Q: What does ML-r²SCAN give for FO₄STl [#81] (at 300 K)?
A: The κ_lat without phonon-isotope scattering is 1.11 W m-1 K-1.

Q: What does ML-r²SCAN give for GaRbSe₄Sr₂ [#62] (temperature: 300)?
A: The isotopically pure average lattice thermal conductivity at 300 K (r2SCAN, BTE) is 0.65 W m-1 K-1.